Surrogate-model predictions

[surrogate r2SCAN+rVV10] KErS2(10-11) with an AgGaS2(110) overlayer: separation work = 0.5 J/m^2
[surrogate r2SCAN+rVV10] Cu2O(110) with an Ag(100) overlayer (remark: this method failed a lab check: work of separation): separation work = 1.8 J/m^2